Machine-learning estimates, not calculations

Within surrogate r²SCAN+rVV10, R-3c NaNO3(10-14) on Fm-3m CaSe(100) is found to have an interfacial work of separation of 0.34 J m⁻².
Within surrogate r²SCAN+rVV10, monoclinic indium germanate (010) on a cubic strontium oxide (100) substrate is found to have an interfacial work of separation of 1.29 J m⁻².
Within surrogate r²SCAN+rVV10, Mg(0001) on NiGe(210) (MnP structure) (remark: this method has passed no lab check, and failed one on pairs that react) is found to have an interfacial work of separation of 1.87 J m⁻².
Within surrogate r²SCAN+rVV10, cubic YIr2(110) on a hexagonal Ti2GaN(0001) substrate is found to have an interfacial work of separation of 5.13 J m⁻².
Within surrogate r²SCAN+rVV10, Pm-3m SrTl(111) on Imm2 Cu2GeTe3(121) is found to have an interfacial work of separation of 1.95 J m⁻².
cubic molybdenum(110) on a cubic NbRuSb(110) substrate was studied in surrogate r²SCAN+rVV10 (remark: this method failed a lab check: work of separation), where its interfacial work of separation equals 4.55 J m⁻².
tetragonal dihafnium silicide (101) on a monoclinic titanium monoxide (001) substrate was studied in surrogate r²SCAN+rVV10, where its interfacial work of separation equals 2.47 J m⁻².
Pm-3m Ni3Si(100) on R-3c LaCuO3(01-12) was studied in surrogate r²SCAN+rVV10, where its interfacial work of separation equals 3.92 J m⁻².
cubic Co2MnGa(110) on an orthorhombic gadolinium scandate (100) substrate was studied in surrogate r²SCAN+rVV10 (remark: this method failed a lab check: work of separation), where its interfacial work of separation equals 1.95 J m⁻².
Within surrogate r²SCAN+rVV10, cubic ZrIr3(111) on a tetragonal NbPd3(112) substrate is found to have an interfacial work of separation of 5.15 J m⁻².
tetragonal NbGa3(112) on a tantalum nitride (10-11) (P-62m) substrate was studied in surrogate r²SCAN+rVV10, where its interfacial work of separation equals 2.67 J m⁻².
Within surrogate r²SCAN+rVV10, cubic neodymium monotelluride (100) on a tetragonal protactinium(101) substrate is found to have an interfacial work of separation of 1.85 J m⁻².
tetragonal Ti5Te4(110) on a hexagonal neodymium(0001) substrate was studied in surrogate r²SCAN+rVV10, where its interfacial work of separation equals 1.51 J m⁻².
P63/mmc Tm(10-10) on Pbcn Rh2O3(010) was studied in surrogate r²SCAN+rVV10 (remark: this method failed a lab check: work of separation), where its interfacial work of separation equals 5.66 J m⁻².
hexagonal Mo2GaC(10-10) on a cubic lithium fluoride (100) substrate was studied in surrogate r²SCAN+rVV10 (remark: this method failed a lab check: work of separation), where its interfacial work of separation equals 0.31 J m⁻².
Pnma FeB(110) on P6/mmm TaB2(10-11) was studied in surrogate r²SCAN+rVV10, where its interfacial work of separation equals 3.6 J m⁻².
Within surrogate r²SCAN+rVV10, Fm-3m ScS(100) on P21/c TaON(100) (remark: this method failed a lab check: work of separation) is found to have an interfacial work of separation of 1.61 J m⁻².
iron(110)/rhenium diboride (10−10) was studied in surrogate r²SCAN+rVV10 (remark: this method has passed no lab check, and failed one on pairs that react), where its interfacial work of separation equals 5.05 J m⁻².
Within surrogate r²SCAN+rVV10, hexagonal PtSb(10-11) on an orthorhombic calcium stannate (010) substrate (remark: this method failed a lab check: work of separation) is found to have an interfacial work of separation of 1.21 J m⁻².
Within surrogate r²SCAN+rVV10, cubic VTc(100) on a cubic chromium nitride (100) substrate (remark: this method failed a lab check: work of separation) is found to have an interfacial work of separation of 4.45 J m⁻².
Within surrogate r²SCAN+rVV10, Fm-3m CoSi2(111) on P-3m1 Sm2O2S(01-11) (remark: this method failed a lab check: work of separation) is found to have an interfacial work of separation of 1.21 J m⁻².
tetragonal barium titanate (210) on a cubic ScNiBi(110) substrate was studied in surrogate r²SCAN+rVV10, where its interfacial work of separation equals 1.6 J m⁻².
Within surrogate r²SCAN+rVV10, hexagonal tungsten carbide (10-11) on a cubic TiIr3(100) substrate is found to have an interfacial work of separation of 5.48 J m⁻².
Within surrogate r²SCAN+rVV10, cubic LaRh2(100) on a cubic gallium arsenide (110) substrate (remark: this method failed a lab check: work of separation) is found to have an interfacial work of separation of 2.1 J m⁻².
Within surrogate r²SCAN+rVV10, trigonal titanium diselenide (0001) on a hexagonal Ti2AlN(10-10) substrate is found to have an interfacial work of separation of 1.1 J m⁻².
silver(001)/Si-terminated pentamolybdenum trisilicide (110) was studied in surrogate r²SCAN+rVV10 (remark: this method has passed no lab check, and failed one on pairs that react), where its interfacial work of separation equals 2.01 J m⁻².
cubic nickel(111) on an orthorhombic platinum silicide (011) substrate was studied in surrogate r²SCAN+rVV10, where its interfacial work of separation equals 3.46 J m⁻².
Fm-3m Co2MnGa(110) on Fd-3m ZnAl2S4(110) was studied in surrogate r²SCAN+rVV10 (remark: this method failed a lab check: work of separation), where its interfacial work of separation equals 1.44 J m⁻².
Within surrogate r²SCAN+rVV10, Cmcm ZrSi2(001) on R-3m Bi4Se3(0001) is found to have an interfacial work of separation of 0.7 J m⁻².
Within surrogate r²SCAN+rVV10, tetragonal pentaniobium trisilicide (101) on an orthorhombic Hf3AlN(001) substrate is found to have an interfacial work of separation of 3.97 J m⁻².
orthorhombic TcP3(100) on a hexagonal zinc oxide (10-10) substrate was studied in surrogate r²SCAN+rVV10, where its interfacial work of separation equals 1.47 J m⁻².
Within surrogate r²SCAN+rVV10, orthorhombic titanium monosilicide (210) on a cubic niobium(100) substrate is found to have an interfacial work of separation of 3.48 J m⁻².